GdMg₂Tl₈I₂Cl₁₃ (P1) by ML-r²SCAN+rVV10 => heat of formation -1.53 eV atom⁻¹
AuZnGa (P2/c) by ML-r²SCAN => estimated E_gap 0.00 eV
Sr dissolved in Ag at 400 K by ML-r²SCAN => ΔG_seg at grain boundaries -0.99 eV
TlIn₂Ag₂PHS₇ (C2/m) by ML-r²SCAN+rVV10 => estimated E_gap 1.32 eV
Tb5Cu2Bi (I4/mcm), (001) surface by ML-r²SCAN => WF 3.64 eV
monoclinic Li₃TaO₄ (001)/tetragonal CuInSe₂ (110) heterojunction by ML-r²SCAN+rVV10 with HSE06 band edges => VBM of Li₃TaO₄ relative to CuInSe₂ -2.99 eV
crystalline Hf₃WC₄/Al₂O₃, with 4.5 interfacial O atoms per nm² by ML-r²SCAN (remark: a learned potential made the glass) => work of separation with slabs frozen at the interface geometry 2.74 J/m^2
IrSi on O-terminated diamond(110) by ML-r²SCAN with HSE06 band edges (remark: this method failed a lab check) => barrier height Φ_Bn 3.61 eV
Tm4Pd3Pt (Pmm2) by ML-r²SCAN => heat of formation -1.12 eV atom⁻¹
cubic BaMoO₃ (100)/orthorhombic GdAlO₃ (110) by ML-r²SCAN+rVV10 (remark: this method failed a lab check) => work per unit area to separate the interface into two free surfaces 2.07 J/m^2
cubic Pt (111)/cubic HoNiSb (110) by ML-r²SCAN+rVV10 (remark: this method failed a lab check) => work per unit area to separate the interface into two free surfaces 3.56 J/m^2
CdCl (P63/mmc) by ML-HSE06+D3 => estimated E_gap 2.53 eV
RbInH₄ (I4₁/a) by ML-HSE => estimated E_gap 5.18 eV
K₂AgBi (Cmcm), (100) face by ML-r²SCAN+rVV10 => specific surface energy 0.31 J/m^2
La₄BeZn₂Pd (R-3m) by ML-r²SCAN => Drude plasma energy ħΩ_p 3.42 eV
MgMn₂NiAg₂O₁₀ (P-1) by ML-HSE => estimated E_gap 1.01 eV
RbLaMgTe3 (Cmcm), Mg on La's site, in the growth that favours it most by ML-r²SCAN+rVV10 with HSE06 band edges (remark: further charges may be stable) => formation energy for E_F in the middle of the band gap 0.43 eV
Ag₂Fe₂SiS₆ (Cc) by ML-r²SCAN => static dielectric constant ε_0 11.2
Be₁₅Cr₂O₁₈ (P-31m), (0001) face, from the bulk band edges by ML-r²SCAN+U => valence band maximum below the vacuum level 6.25 eV
Sr (I41/amd), dilute Si solute by ML-r²SCAN => enthalpy of dissolution of the solute from its elemental form -0.27 eV
ZnS0.625Se0.125Te0.25/ZnS0.25Se0.75 on GaAs(001) by ML-HSE06 with spin–orbit coupling (remark: this method failed a lab check) => VBM of ZnS₀.₆₂₅Se₀.₁₂₅Te₀.₂₅ relative to ZnS₀.₂₅Se₀.₇₅ 0.32 eV
Ti₃MnZn₂N (Fd-3m) by ML-r²SCAN => heat of formation -0.75 eV atom⁻¹
Na₂GaAlO₄ (I-4), neutral vacancy on the O sublattice, oxygen-rich environment by ML-r²SCAN => ΔE_f 5.19 eV
Ca(001) on LaScO3(010) (orthorhombic perovskite structure) by ML-r²SCAN+rVV10 with HSE06 band edges => barrier height Φ_Bn 1.53 eV